orthorhombic Ag4SiS4 in No. 62; ML-r2SCAN; F_vib(100 K): 25.5 meV/atom
trigonal TaSe in No. 164; ML-r2SCAN+rVV10; cell volume per atom: 20.7 Å³ per atom
trigonal La3Sc3Sb4Os2F6 in No. 143; ML-PBEsol; magnetic moment per atom: 0.000 μB per atom
hexagonal Y3Ga3PdIrAg in No. 174; ML-r2SCAN; g(EF): 0.596 per eV per atom
orthorhombic AgNi2CoF8 in No. 65; ML-r2SCAN+U; Poisson's ratio: 0.369
rhombohedral K2MgSnCl6 in No. 146; ML-r2SCAN + SOC; k-linear conduction-band spin-splitting coefficient: 0.1219 eV Å
La3Ag2SbS4O19 in R3; ML-r2SCAN shifted to the HSE06 gap; refractive index at 589 nm (E ⊥ c): 1.80
triclinic Ga15Sn8TaO32 in No. 1; ML-r2SCAN; m*h,∥c: 5.3 m_e